Machine-learning estimates.

When VNb3La4O16 (P-4) is calculated with ML-DFT-r2SCAN, the mean linear thermal expansion at 300 K is 10.2 ppm/K.
We ran ML-r2SCAN, quasi-harmonic to first order on GaAg4Pd2Pt2 (I-4c2) and found that its mean linear thermal expansion at 300 K by r2SCAN is 14.7 10⁻⁶/K.
We ran ML-r2SCAN+rVV10, quasi-harmonic to first order on AlAsTe (P213) and found that its mean linear thermal expansion at 300 K by r2SCAN is 10.3 10⁻⁶/K.
We ran ML-DFT-r2SCAN on Hg3Ta2Li9N3O (P-31m) and found that its mean linear thermal expansion at 300 K is 19.6 ppm/K.